Estimates, from a fitted model

Columns: ML-estimated band-gap energy [eV]; ML-estimated ion-clamped dielectric constant; ML-estimated formation energy [eV/atom]
Mn0.2Fe0.8O 1.8, 5.7, -1.56
NaTb₂AgSe₄ 1.8, 6.5, -1.62
KP1.4Ta0.6I3O13 3.7, 3.57, -1.35
Sr₀.₂Ca₀.₈Se 3.8, 4.95, -2.31
ordered Te₀.₅S₀.₅Pb 0.34, 22.6, -0.42
Sr(GaS₂)₂ (Fddd) 4.0, 4.83, -1.39
ZrCdSe4Ag2 (I-4) 1.6, 7.1, -0.70
Ag₂BaS₄Si 2.4, 5.5, -1.06